Estimated by a model fitted to DFT

| Formula | Space group | System | Method | Result |
|---|---|---|---|---|
| 2H-WSe2 | - | P–Fe defect pair (P_Se–Fe_i) | surrogate HSE | pair binding energy for (P_Se–Fe_i)⁺ from P_Se⁻ + Fe_i²⁺ (positive if bound) 1.17 eV |
| alpha-SnO | - | K–Zn defect pair (K_Sn–Zn_Sn) | estimated HSE | pair binding energy for (K_Sn–Zn_Sn)⁻ from K_Sn⁻ + Zn_Sn⁰ (positive if bound) 0.25 eV |
| ordered Hf0.5Zr0.5O2 | Pc, #7 | N–Hf defect pair (N_O–Hf_i), chemically ordered alloy | ML-predicted HSE | pair binding energy for Fermi level at the host's own trapped hole's level (positive if bound) -2.99 eV |
| alpha-Al2O3 | R-3c, #167 | Li interstitial complexed with a vanadium interstitial | ML-HSE | pair binding energy for neutral pair from neutral constituents (positive if bound) 2.09 eV |
| monoclinic Ga2O3 | - | La–vacancy defect pair (La_Ga–V_Ga) | estimated HSE | pair binding energy for (La_Ga–V_Ga)²⁻ from La_Ga⁰ + V_Ga²⁻ (positive if bound) 0.81 eV |
| wurtzite AlN | - | Be–N defect pair (Be_Al–N_i) | ML-estimated HSE | pair binding energy for (Be_Al–N_i)⁰ from Be_Al⁻ + N_i⁺ (positive if bound) 1.68 eV |
| cubic BAs | F-43m, #216 | As–Mg defect pair (As_B–Mg_B) | ML-HSE | pair binding energy for EF at midgap (positive if bound) 0.78 eV |
| wurtzite ZnO | - | Si–F defect pair (Si_Zn–F_i) | estimated HSE | pair binding energy for (Si_Zn–F_i)⁺ from Si_Zn²⁺ + F_i⁻ (positive if bound) 1.07 eV |
| antiferrodistortive SrTiO3 | - | In–Mn defect pair (In_Ti–Mn_i) | ML-HSE | pair binding energy for (In_Ti–Mn_i)⁰ from In_Ti⁻ + Mn_i⁺ (positive if bound) 0.08 eV |
| periclase (MgO) | - | Be–Ga defect pair (Be_Mg–Ga_O) | surrogate HSE | pair binding energy for neutral pair from neutral constituents (positive if bound) 1.71 eV |
| wurtzite BeO | - | N–Ta defect pair (N_O–Ta_Be) | estimated HSE | pair binding energy for (N_O–Ta_Be)⁻ from N_O⁻ + Ta_Be⁰ (positive if bound) 0.57 eV |
| zincblende CdTe | F-43m, #216 | Ge–C defect pair (Ge_Cd–C_i) | ML-HSE | pair binding energy for EF at the CBM (positive if bound) 0.82 eV |
| 4H-SiC | - | O–Sn defect pair (O_Si–Sn_C) | ML-HSE | pair binding energy for (O_Si–Sn_C)²⁻ from O_Si²⁻ + Sn_C⁰ (positive if bound) 2.89 eV |
| tungstenite (WS2) | P6_3/mmc, #194 | Sn–O defect pair (Sn_W–O_i) | surrogate HSE | pair binding energy for (Sn_W–O_i)²⁻ from Sn_W²⁻ + O_i⁰ (positive if bound) 0.02 eV |
| rutile GeO2 | P4_2/mnm, #136 | Li–Si defect pair (Li_Ge–Si_Ge) | ML-estimated HSE | pair binding energy for (Li_Ge–Si_Ge)⁺ from Li_Ge⁺ + Si_Ge⁰ (positive if bound) 0.43 eV |
| 2H-MoS2 | - | In–Li defect pair (In_Mo–Li_Mo) | estimated HSE | pair binding energy for (In_Mo–Li_Mo)²⁻ from In_Mo⁻ + Li_Mo⁻ (positive if bound) 0.54 eV |
| wurtzite GaN | P63mc | Ag on Ga's site next to Mn on Ga's site | surrogate HSE | pair binding energy for EF at midgap (positive if bound) 0.68 eV |
| zincblende InP | F-43m, #216 | Mg–F defect pair (Mg_In–F_i) | ML-HSE | pair binding energy for neutral pair from neutral constituents (positive if bound) 1.22 eV |
| C | Fd-3m, #227 | Mg–Sb defect pair (Mg_C–Sb_C) | estimated HSE | pair binding energy for neutral pair from neutral constituents (positive if bound) 6.46 eV |
| rhombohedral perovskite LaAlO3 | - | Al–Cl defect pair (Al_O–Cl_O) | surrogate HSE | pair binding energy for EF at midgap (positive if bound) 0.03 eV |
| baddeleyite (ZrO2) | - | P–Sr defect pair (P_Zr–Sr_Zr) | ML-estimated HSE | pair binding energy for (P_Zr–Sr_Zr)⁻ from P_Zr⁺ + Sr_Zr²⁻ (positive if bound) 1.19 eV |
| alpha-quartz SiO2 | - | F–Li defect pair (F_O–Li_i) | ML-predicted HSE | pair binding energy for EF at the VBM (positive if bound) -1.11 eV |
| diamond cubic Si | Fd-3m, #227 | S at a substitutional site complexed with a vanadium interstitial | surrogate HSE | pair binding energy for (S_Si–vanadium_i)²⁺ from S_Si⁺ + vanadium_i⁺ (positive if bound) 0.74 eV |
| monoclinic HfO2 | P2_1/c, #14 | C–Na defect pair (C_Hf–Na_i) | ML-HSE | pair binding energy for (C_Hf–Na_i)⁵⁻ from C_Hf⁴⁻ + Na_i⁻ (positive if bound) 2.58 eV |
| CaF2 | Fm-3m, #225 | S–vacancy defect pair (S_F–V_F) | ML-predicted HSE | pair binding energy for (S_F–V_F)⁺ from S_F⁰ + V_F⁺ (positive if bound) 0.84 eV |
| h-BN | P63/mmc | Hf on B's site next to interstitial O | ML-predicted HSE | pair binding energy for (Hf_B–O_i)⁺ from Hf_B⁺ + O_i⁰ (positive if bound) 1.32 eV |
| c-In2O3 | - | F–Li defect pair (F_O–Li_In) | estimated HSE | pair binding energy for neutral pair from neutral constituents (positive if bound) 2.63 eV |
| HfSiO4 | I4_1/amd, #141 | F–N defect pair (F_i–N_i) | ML-estimated HSE | pair binding energy for (F_i–N_i)²⁻ from F_i⁻ + N_i⁻ (positive if bound) 0.2 eV |
| zincblende ZnSe | F-43m, #216 | N–C defect pair (N_Se–C_i) | estimated HSE | pair binding energy for neutral pair from neutral constituents (positive if bound) 2.65 eV |
| zircon (ZrSiO4) | - | Cl–Ge defect pair (Cl_O–Ge_Zr) | ML-estimated HSE | pair binding energy for (Cl_O–Ge_Zr)²⁻ from Cl_O⁰ + Ge_Zr²⁻ (positive if bound) 1.01 eV |
| hexagonal La2O3 | - | Mg–N defect pair (Mg_La–N_O) | estimated HSE | pair binding energy for neutral pair from neutral constituents (positive if bound) 1.66 eV |
| zinc-blende GaAs | F-43m | Nb on Ga's site next to Si on As's site | estimated HSE | pair binding energy for neutral pair from neutral constituents (positive if bound) 1.19 eV |